Estimates, from a fitted model

Columns: ML-estimated lattice thermal conductivity [W m⁻¹ K⁻¹]; ML-estimated total thermal conductivity [W/(m K)]
BaS3Sn, 2.06, 1.02
LiP2, 3.59, 3.42
Ca0.094Yb0.846Fe4Sb12.07, 1.21, 1.50
HoSc4AgGe4, 4.63, 10.0
GeSeO, 3.85, 4.34
La0.89Au4Ge1.202Sb10.818, 0.89, 0.99
AlZnGaSe4, 6.0, 2.73
BeSnP2, 27.9, 19.3
Al8Ir2Se, 2.95, 6.4
silver arsenide [Fm-3m, #225], 0.65, 21.4
CoAl0.97Ge0.03, 23.9, 64
GeSbS3, 1.59, 1.46
Bi2SeI, 0.72, 0.62
CaZnSb2, 1.28, 1.67
RuGe0.54Sb2Sc0.46 [Im-3, #204], 2.17, 5.2
CaNiSb, 3.35, 21.8
KLi4S3, 3.11, 3.54
CsFeSe2 [I-42d], 1.15, 2.02
Dy3S4, 2.89, 2.94
I4CoP, 1.06, 1.22
TlEuGeS4, 0.98, 0.98
Mg3Sb0.995Bi0.7462Sn0.2487Te0.01, 0.86, 1.19
PrGeTe3, 0.96, 0.63
Zn4Rh3, 5.5, 61
DyHf2In3Se2S8, 1.58, 0.99
GdNiPb, 2.91, 9.0
TaMnAl, 12.7, 8.4
Na2SnAs2, 1.31, 1.65
MoIn0.95Si0.05Te2 [I-42d, #122], 1.84, 2.30
SrGe7P10, 3.16, 2.76
ReOSe, 20.8, 11.8
Eu0.912Sr0.048Fe4Sb11.94, 1.62, 1.77